Machine-learning estimates, not calculations

Formula, Symmetry, Case, Theory, Remark, Result
2H-WSe2, P63/mmc, Cl on Se's site next to interstitial Fe, ML-HSE06, shallow levels aren't counted, transition level for +3/+2 relative to the VBM 0.03 eV
ZrO2, P21/c, "interstitial Cr diffusion, monoclinic, charge +4", ML-predicted r2SCAN, -, migration barrier 2.15 eV
zinc-blende BAs, -, interstitial Cr immediately neighbouring the Sc_B substitutional defect, surrogate HSE06, shallow levels aren't counted, transition level below conduction band (+1/0) 0.63 eV
TaN, P-6m2, "Zn(N) diffusing via V(N), WC-type", estimated r2SCAN, -, energy barrier for diffusion (excluding formation) 4.79 eV